At the ML-r2SCAN with HSE06 band edges level, V on Sc's site in BaSc2V2O8 (P21/c) (in the growth that favours it most) (remark: further charges may be stable) shows a defect formation energy at the valence band maximum (q = -1) of 3.05 eV. At the ML-HSE06 level, LaGe$_{4}$Se$_{6}$ (P1) shows a predicted direct band gap with SOC of 1.27 eV.